crystal, space group, theory, result
CsBaOF3, P21/m, ML-r2SCAN+U, elastic constant (C66) 12.3 GPa
PdAu3Al, C2/m, ML-r2SCAN meta-GGA, reflectance (650 nm) 71.8 %
Y3Se2Si3, Cmcm, ML-r2SCAN meta-GGA, width of hyperbolic range 0.012 eV
V2Ga4Tc3W3C4, Cm, ML-r2SCAN meta-GGA, resistivity times mean free path 17.2 ×10⁻¹⁶ Ω m²
FrAgPS3, C2/m, ML-r2SCAN+SOC, r2SCAN gap with the coupling 2.24 eV
C6H14N4O8Se2, Cc, ML-r2SCAN+SOC, r2SCAN gap with the coupling 3.57 eV
AuWCo2, Fm-3m, ML-r2SCAN meta-GGA, Young's modulus 220 GPa
NiIrO3, P6_322, ML-r2SCAN meta-GGA, sunlight absorbed by an opaque piece 63.4 %